Approximate values from a learned model for real and hypothetical materials.

ML-r²SCAN+rVV10 run on Sr4As2O(101) (I4/mmm) covered by Sr2ZnN2(001) (I4/mmm) (remark: this method failed a lab check) finished: ideal work of separation = 1.01 J m⁻²
ML-r²SCAN+rVV10 run on MnPt(110) (P4/mmm) covered by LuN(100) (Fm-3m) (remark: this method failed a lab check) finished: ideal work of separation = 1.97 J m⁻²
ML-r²SCAN+rVV10 run on CdP2(100) (Pna21) covered by SrNb4O6(001) (P4/mmm) (remark: this method failed a lab check) finished: ideal work of separation = 0.82 J m⁻²
ML-r²SCAN+rVV10 run on IrSb3(110) (Im-3) covered by Ba2ZnBi2(011) (Ibam) (remark: this method failed a lab check) finished: ideal work of separation = 1.26 J m⁻²
ML-r²SCAN+rVV10 run on Fd-3m Si(110) on Pnnm FeP2(010) (remark: this method failed a lab check) finished: ideal work of separation = 2.31 J m⁻²
ML-r²SCAN+rVV10 run on Si(111) (Fd-3m) covered by Ti6O(0001) (P-31c) (remark: this method failed a lab check) finished: ideal work of separation = 3.93 J m⁻²
ML-r²SCAN+rVV10 run on R-3m RbHoSe2(10-14) on Pnma TiSi(001) (remark: this method failed a lab check) finished: ideal work of separation = 0.91 J m⁻²
ML-r²SCAN+rVV10 run on Pm-3m ThRh3(111) on P-3m1 CdBr2(0001) (remark: this method failed a lab check) finished: ideal work of separation = 0.67 J m⁻²
ML-r²SCAN+rVV10 run on Nb(100) (Im-3m) covered by MoSi2(001) (I4/mmm) (remark: this method failed a lab check) finished: ideal work of separation = 4.79 J m⁻²
ML-r²SCAN+rVV10 run on Cu2GeSe3(010) (Cc) covered by HoTe(100) (Fm-3m), fit 2 (remark: this method failed a lab check) finished: ideal work of separation = 1.25 J m⁻²
ML-r²SCAN+rVV10 run on P63/mmc V2AlC(0001) on Pa-3 PtAs2(100) (remark: this method failed a lab check) finished: ideal work of separation = 3.76 J m⁻²
ML-r²SCAN+rVV10 run on R-3 MgTiO3(0001) on P-3m1 PdTe2(0001) (remark: this method failed a lab check) finished: ideal work of separation = 0.48 J m⁻²